Estimates for ideal, clean interfaces

{"compound": "film of cubic HoTl(100) on hexagonal NiSb(10-11)", "method": "ML-r2SCAN+rVV10", "work of separation [J/m²]": 3.26}
{"compound": "film of α-W(110) on cubic CoSi(100)", "method": "ML-r2SCAN+rVV10", "work of separation [J/m²]": 4.62}